Machine-learning estimates, not calculations

monoclinic HfO2, 1NN complex of Nb at a site normally held by Hf with the Nb-on-Hf substitution by ML-estimated HSE06 (remark: shallow levels aren't counted) -> energy of the +1/0 transition above the valence band top 3.73 eV